Estimates, from a fitted model

Table. ML-estimated highest phonon frequency [cm-1].
trigonal Sr0.85Eu0.15Zn2P2 (P-3m1, no. 164) is 308
Cs2Co3Se4 is 289
cubic Cs4GeTe4 (P-43n, no. 218) is 223
CdGa2S0.8O3.2 (I-4) is 667
neodymium pyrogermanate is 843
orthorhombic BeGa1.9718Al0.0199Te0.0067Fe0.0016O4 (Pnma, no. 62) is 890
Ba3PrAg10Br3Cl16 is 261
CoRuBi is 241